Values estimated by a neural network for real and hypothetical materials.

Task: estimate the ML-r²SCAN+U result for CrLiP2Se7 (R3, #146) (at 300 K).
Answer: isotopically pure lattice thermal conductivity 1.65 W/(m K)

Q: What does ML-r²SCAN+rVV10 give for the indium gallium sulfide In3GaS4 (Pm, #6) (temperature: 300)?
A: The mean lattice thermal conductivity with one isotope of each element at 300 K by the Boltzmann equation in r2SCAN is 5.4 W/(m K).

Q: What does ML-r²SCAN+rVV10 give for the rubidium dysprosium zinc sulfide RbDyZnS3 (Cmcm, #63) (at 300 K)?
A: The isotopically pure lattice thermal conductivity is 2.12 W/(m K).

Q: What does ML-DFT-r2SCAN give for SbAlWO6 (P-31c, #163) (at 300 K)?
A: The isotopically pure lattice thermal conductivity is 4.1 W/(m K).

Q: What does ML-DFT-r2SCAN give for the zinc aluminum tin nitride ZnAl2SnN4 (I-42m, #121) (at 300 K)?
A: The isotopically pure lattice thermal conductivity is 67 W/(m K).

Task: estimate the ML-r²SCAN+rVV10 result for Ba8Sr8Sb10BrCl (I-4) (temperature: 300).
Answer: mean lattice thermal conductivity with one isotope of each element at 300 K by the Boltzmann equation in r2SCAN 0.82 W/(m K)

Task: estimate the ML-r²SCAN+rVV10 result for TlTbTe4 (P4/nbm) (at 300 K).
Answer: isotopically pure lattice thermal conductivity 0.69 W/(m K)

Q: What does ML-DFT-r2SCAN give for NaScGeS4 (P-1) (at 300 K)?
A: The isotopically pure lattice thermal conductivity is 1.27 W/(m K).

Task: estimate the ML-r²SCAN+U result for the rubidium iron oxide RbFeO2 (P21, #4) (at 300 K).
Answer: isotopically pure lattice thermal conductivity 1.44 W/(m K)

Q: What does ML-DFT-r2SCAN give for ScY3Si2O10 (C2/c, #15)?
A: The mean lattice thermal conductivity with one isotope of each element at 300 K by the Boltzmann equation in r2SCAN is 3.4 W/(m K).

Q: What does ML-DFT-r2SCAN give for the magnesium zirconium oxide MgZrO3 (R-3, #148) (temperature: 300)?
A: The mean lattice thermal conductivity with one isotope of each element at 300 K by the Boltzmann equation in r2SCAN is 8.6 W/(m K).

Q: What does ML-DFT-r2SCAN give for LiSbTeO6 (P-31c, #163) (at 300 K)?
A: The isotopically pure lattice thermal conductivity is 6.9 W/(m K).

Q: What does ML-r²SCAN+U give for Fe2U2Ca4RaO13 (P31, #144) (at 300 K)?
A: The isotopically pure lattice thermal conductivity is 1.99 W/(m K).

Task: estimate the ML-DFT-r2SCAN result for AlCuSeTe (P21/m, #11).
Answer: mean lattice thermal conductivity with one isotope of each element at 300 K by the Boltzmann equation in r2SCAN 3.7 W/(m K)

Q: What does ML-DFT-r2SCAN give for the strontium titanium oxide Sr2TiO4 (Pnma, #62) (at 300 K)?
A: The isotopically pure lattice thermal conductivity is 4.5 W/(m K).

Q: What does ML-DFT-r2SCAN give for Cu2ZnSiSe4 (I-4)?
A: The mean lattice thermal conductivity with one isotope of each element at 300 K by the Boltzmann equation in r2SCAN is 5.1 W/(m K).

Task: estimate the ML-DFT-r2SCAN result for the calcium aluminum phosphide Ca3AlP3 (P21/c, #14) (temperature: 300).
Answer: mean lattice thermal conductivity with one isotope of each element at 300 K by the Boltzmann equation in r2SCAN 2.00 W/(m K)

Q: What does ML-DFT-r2SCAN give for Sn3GeMo2W2O16 (P3m1, #156) (at 300 K)?
A: The isotopically pure lattice thermal conductivity is 1.58 W/(m K).

Task: estimate the ML-DFT-r2SCAN result for K2ZnSnSe4 (P4/nbm) (at 300 K).
Answer: isotopically pure lattice thermal conductivity 1.46 W/(m K)

Task: estimate the ML-DFT-r2SCAN result for SnZn2SiAs4 (I-4, #82) (at 300 K).
Answer: isotopically pure lattice thermal conductivity 16.0 W/(m K)

Q: What does ML-r²SCAN+rVV10 give for Ga2La2P2S9 (Pca21, #29) (at 300 K)?
A: The isotopically pure lattice thermal conductivity is 1.33 W/(m K).

Task: estimate the ML-r²SCAN+rVV10 result for BaSi2S5 (R-3c) (temperature: 300).
Answer: mean lattice thermal conductivity with one isotope of each element at 300 K by the Boltzmann equation in r2SCAN 0.94 W/(m K)

Q: What does ML-r²SCAN+rVV10 give for C7H5Cl2NS (P21/c) (temperature: 300)?
A: The mean lattice thermal conductivity with one isotope of each element at 300 K by the Boltzmann equation in r2SCAN is 1.32 W/(m K).

Q: What does ML-DFT-r2SCAN give for the zinc cadmium sulfide ZnCd2S3 (I-4m2, #119) (temperature: 300)?
A: The mean lattice thermal conductivity with one isotope of each element at 300 K by the Boltzmann equation in r2SCAN is 9.8 W/(m K).